{"compound": "WO3 (001) with a Re (0001) overlayer", "method": "ML-r2SCAN+rVV10", "remark": "this method failed a lab check", "ideal work of separation [J/m2]": 1.21}
{"compound": "Mg-terminated MgB2 (0001) with a K (110) overlayer", "method": "ML-r2SCAN+rVV10", "remark": "this method failed a lab check", "ideal work of separation [J/m2]": 0.74}
{"compound": "La(111) on MgF2(101) (rutile structure)", "method": "ML-r2SCAN+rVV10", "remark": "this method failed a lab check", "ideal work of separation [J/m2]": 0.84}
{"compound": "CoAl(110) on La2O3(0001) (A-type sesquioxide structure)", "method": "ML-r2SCAN+rVV10", "remark": "this method failed a lab check", "ideal work of separation [J/m2]": 1.18}
{"compound": "Sc2Si2O7 (110) with a W (110) overlayer", "method": "ML-r2SCAN+rVV10", "remark": "this method failed a lab check", "ideal work of separation [J/m2]": 1.36}
{"compound": "Si-terminated W5Si3 (110) with a Pd (001) overlayer", "method": "ML-r2SCAN+rVV10", "remark": "this method failed a lab check", "ideal work of separation [J/m2]": 4.22}
{"compound": "PdCoO2 (01−12) with a CuZn (110) overlayer", "method": "ML-r2SCAN+rVV10", "remark": "this method failed a lab check", "ideal work of separation [J/m2]": 1.99}
{"compound": "Cu(001) on Li3PO4(010) (lithiophosphate structure)", "method": "ML-r2SCAN+rVV10", "remark": "this method failed a lab check", "ideal work of separation [J/m2]": 0.60}
{"compound": "Ti(0001) on NaTaO3(001) (orthorhombic perovskite structure)", "method": "ML-r2SCAN+rVV10", "remark": "this method failed a lab check", "ideal work of separation [J/m2]": 2.77}
{"compound": "ZnWO4 (010) with a Nb (110) overlayer", "method": "ML-r2SCAN+rVV10", "remark": "this method failed a lab check", "ideal work of separation [J/m2]": 2.06}
{"compound": "K(110) on AlF3(11−20) (rhombohedral trifluoride structure)", "method": "ML-r2SCAN+rVV10", "remark": "this method failed a lab check", "ideal work of separation [J/m2]": 0.52}
{"compound": "KBr (001) with an In (101) overlayer", "method": "ML-r2SCAN+rVV10", "remark": "this method failed a lab check", "ideal work of separation [J/m2]": 0.27}
{"compound": "Na(110) on Co-ended CoSi(111) (FeSi structure)", "method": "ML-r2SCAN+rVV10", "remark": "this method failed a lab check", "ideal work of separation [J/m2]": 1.56}
{"compound": "B-terminated MoB2 (0001) with a Ru (0001) overlayer", "method": "ML-r2SCAN+rVV10", "remark": "this method failed a lab check", "ideal work of separation [J/m2]": 4.69}
{"compound": "InTaO4 (010) with a Cu (111) overlayer", "method": "ML-r2SCAN+rVV10", "remark": "this method failed a lab check", "ideal work of separation [J/m2]": 1.31}
{"compound": "Si-terminated Mo5Si3 (110) with a Ca (111) overlayer", "method": "ML-r2SCAN+rVV10", "remark": "this method failed a lab check", "ideal work of separation [J/m2]": 2.17}